Estimated by a model fitted to DFT

wurtzite BeO, nearest-neighbour pair of In substituting for Be and a single Mg atom replacing Be; surrogate HSE06 (remark: shallow levels aren't counted); charge transition level (+1/-1) below the conduction band minimum 2.47 eV
wurtzite GaN (P63mc), one Hf atom in place of a host Ga atom with one O atom in an interstitial position as its nearest neighbour; estimated HSE06 (remark: shallow levels aren't counted); depth of the +1/-1 level below the CBM 1.12 eV
fluorite CaF2, Zn at a site normally held by Ca directly beside Sc occupying one Ca site; surrogate HSE06 (remark: shallow levels aren't counted); distance of the +2/+1 level below the conduction band 8.58 eV
zircon (ZrSiO4), Cr at an interstitial site directly beside a single La atom replacing Si; surrogate HSE06 (remark: shallow levels aren't counted); depth of the +1/0 level below the CBM 2.85 eV
rutile GeO2, single Zr atom replacing Ge directly beside a single Ge vacancy; ML-HSE06 (remark: shallow levels aren't counted); ε(-2/-3) measured down from the conduction band edge 1.9 eV
3C-SiC, Be_Si-Pd_Si pair; estimated HSE06 (remark: shallow levels aren't counted); transition level below conduction band (-1/-2) 0.96 eV
diamond-cubic Ge (Fd-3m), Sb on Ge's site next to interstitial vanadium (V, which isn't a vacancy); surrogate HSE (remark: shallow levels aren't counted); transition level below conduction band (+1/0) 0.12 eV
zinc-blende GaAs, As on Ga's site next to interstitial Li; surrogate HSE06 (remark: shallow levels aren't counted); +1/-1 level below the conduction band minimum 0.03 eV
InGaZnO4 (P2/m), Re_In-Be_i complex, an ordered alloy; ML-predicted HSE06 (remark: shallow levels aren't counted); +2/+1 transition level relative to the CBM (downward) 0.08 eV
wurtzite AlN, Be_Al-Cl_i complex; surrogate HSE06 (remark: shallow levels aren't counted); E_C − ε(-1/-2) 1.48 eV
zinc-blende AlAs, K on Al's site next to Zr on Al's site; estimated HSE06 (remark: shallow levels aren't counted); CBM-referenced depth of ε(+1/0) 1.5 eV
fluorite CeO2, C_O substitutional defect paired with a single Se atom replacing O at nearest-neighbour distance; estimated HSE06 (remark: shallow levels aren't counted); energy of the 0/-2 transition below the conduction band bottom 0.47 eV
silicon, complex of Ag at a Si site and Zn replacing a Si atom; estimated HSE06 (remark: shallow levels aren't counted); distance of the 0/-1 level below the conduction band 0.72 eV
θ-Al2O3, C on the O site next to a Zn atom occupying an Al site; ML-estimated HSE06 (remark: shallow levels aren't counted); +3/+2 level below the conduction band minimum 4.2 eV
zinc-blende InP, complex of boron at an indium site and a gallium atom occupying a phosphorus site; estimated HSE06 (remark: shallow levels aren't counted); +2/+1 transition level relative to the CBM (downward) 1.14 eV
bixbyite In2O3 (Ia-3), nearest-neighbor pair of a Li atom at an interstitial site and a V_O vacancy; ML-predicted HSE06 (remark: shallow levels aren't counted); distance of the +2/+1 level below the conduction band 0.33 eV